film of ScAl3 on ZnTe(001)
functional: ML-r2SCAN meta-GGA
γ_int: 0.49 J/m²

BaSi on diamond(001)
functional: ML-r2SCAN meta-GGA
γ_int: 3.97 J/m²

W2B on Ge(001)
functional: ML-r2SCAN meta-GGA
γ_int: 1.97 J/m²

HfMo2 on β-Ga2O3(001)
functional: ML-r2SCAN meta-GGA
γ_int: -1.96 J/m²

film of CoAl on ZnO(000-1)
functional: ML-r2SCAN meta-GGA
γ_int: -1.93 J/m²

film of ErAu2 on AlGaAs2(001)
functional: ML-r2SCAN meta-GGA
γ_int: 0.38 J/m²

film of Nb3Ga2 on SiGe(001)
functional: ML-r2SCAN meta-GGA
γ_int: 0.91 J/m²

Pt3In on Ge(111)
functional: ML-r2SCAN meta-GGA
γ_int: -0.25 J/m²